Hf–Ti–B–O glass (30.9 at.% Hf, 1.3 at.% Ti, 1.3 at.% B and 66.4 at.% O) was studied in ML-r²SCAN with HSE06's shift (remark: a learned potential made the glass; this method failed a lab check), where its predicted optical band gap (Tauc) equals 4.71 eV. Within ML-r²SCAN with HSE06's shift, Si–Zr–O–N glass (28.7 at.% Si, 11.2 at.% Zr, 21.1 at.% O and 39.1 at.% N) (remark: a learned potential made the glass; this method failed a lab check) is found to have a predicted optical band gap (Tauc) of 3.57 eV. Within ML-r²SCAN with HSE06's shift, GeTeSe glass (atomic ratio Ge:Te:Se = 35:27:38) (remark: a learned potential made the glass; this method failed a lab check) is found to have a predicted optical band gap (Tauc) of 0.87 eV. Within ML-r²SCAN with HSE06's shift, GaSiAs glass (atomic ratio Ga:Si:As = 28:3:69) (remark: a learned potential made the glass; this method failed a lab check) is found to have a predicted optical band gap (Tauc) of 1.10 eV. Ti–Ta–Ge–Nb–O glass (13.3 at.% Ti, 8.8 at.% Ta, 7.9 at.% Ge, 1.6 at.% Nb and 68.4 at.% O) was studied in ML-r²SCAN with HSE06's shift (remark: a learned potential made the glass; this method failed a lab check), where its predicted optical band gap (Tauc) equals 4.34 eV. Within ML-r²SCAN with HSE06's shift, Te–Si–O glass (22 at.% Te, 11.3 at.% Si and 66.7 at.% O) (remark: a learned potential made the glass; this method failed a lab check) is found to have a predicted optical band gap (Tauc) of 3.69 eV. Within ML-r²SCAN with HSE06's shift, WGeSbS glass (atomic ratio W:Ge:Sb:S = 27:36:31:6) (remark: a learned potential made the glass; this method failed a lab check) is found to have a predicted optical band gap (Tauc) of 1.16 eV. Within ML-r²SCAN with HSE06's shift, GaGeSe glass (atomic ratio Ga:Ge:Se = 5:42:53) (remark: a learned potential made the glass; this method failed a lab check) is found to have a predicted optical band gap (Tauc) of 0.99 eV. Si–B–O–N glass (31.3 at.% Si, 9.3 at.% B, 24.9 at.% O and 34.4 at.% N) was studied in ML-r²SCAN with HSE06's shift (remark: a learned potential made the glass; this method failed a lab check), where its predicted optical band gap (Tauc) equals 4.89 eV. Within ML-r²SCAN with HSE06's shift, La–B–Zn–O glass (16.3 at.% La, 16.7 at.% B, 8.8 at.% Zn and 58.2 at.% O) (remark: a learned potential made the glass; this method failed a lab check) is found to have a predicted optical band gap (Tauc) of 5.41 eV. Within ML-r²SCAN with HSE06's shift, Ta–Ti–La–Ge–O glass (11.5 at.% Ta, 8.5 at.% Ti, 8.2 at.% La, 4.6 at.% Ge and 67.2 at.% O) (remark: a learned potential made the glass; this method failed a lab check) is found to have a predicted optical band gap (Tauc) of 4.50 eV. Si–Y–Ca–O glass (19 at.% Si, 16.1 at.% Y, 1.5 at.% Ca and 63.5 at.% O) was studied in ML-r²SCAN with HSE06's shift (remark: a learned potential made the glass; this method failed a lab check), where its predicted optical band gap (Tauc) equals 6.34 eV.